Surrogate-model predictions

At the estimated r2SCAN+rVV10 level, I4/mmm Gd2BiO2(101) on P4132 Ta3Al2C(110) shows a separation work of 2.16 J m-2.
At the estimated r2SCAN+rVV10 level, TiS2(0001) on a Cu3TaTe4(110) substrate shows a separation work of 0.42 J m-2.
At the estimated r2SCAN+rVV10 level, Pr2O2Te(101) on a Sr2NI(11-20) substrate shows a separation work of 1.04 J m-2.
At the estimated r2SCAN+rVV10 level, NiSb(10-10) on a ZrTe2(0001) substrate shows a separation work of 0.35 J m-2.
According to estimated r2SCAN+rVV10, Pnnm PtGe2(101) on C2/m TiO(20-1) has a separation work of 2.37 J m-2.
At the estimated r2SCAN+rVV10 level, WSi2(110) on a RbLuSe2(11-20) substrate (remark: this method failed a lab check: work of separation) shows a separation work of 1.12 J m-2.
At the estimated r2SCAN+rVV10 level, PdCu3(111) on a MgAl2C2(0001) substrate (remark: this method failed a lab check: work of separation) shows a separation work of 2.24 J m-2.
At the estimated r2SCAN+rVV10 level, Tl(10-10) on a MoSe2(0001) substrate (remark: this method failed a lab check: work of separation) shows a separation work of 0.5 J m-2.
At the estimated r2SCAN+rVV10 level, YPt2(110) on a FeAs2(010) substrate (remark: this method failed a lab check: work of separation) shows a separation work of 2.17 J m-2.
According to estimated r2SCAN+rVV10, ScGe(010) on an YGe3(010) substrate has a separation work of 2.63 J m-2.
At the estimated r2SCAN+rVV10 level, Ca2Al2O5(010) on a CoCr2O4(110) substrate shows a separation work of 2.03 J m-2.
According to estimated r2SCAN+rVV10, Im-3m Na(100) on R32 Ni3S2(10-11) has a separation work of 1.23 J m-2.
According to estimated r2SCAN+rVV10, Sc2Te3(001) on a ZnTe(110) substrate has a separation work of 0.79 J m-2.
According to estimated r2SCAN+rVV10, Mg(10-10) on a TbHg(100) substrate has a separation work of 1.74 J m-2.
According to estimated r2SCAN+rVV10, Li(110) on a TiSi2(010) [Fddd] substrate has a separation work of 1.75 J m-2.
At the estimated r2SCAN+rVV10 level, AlTi4N3(0001) on a GeF2(101) substrate (remark: this method failed a lab check: work of separation) shows a separation work of 2.58 J m-2.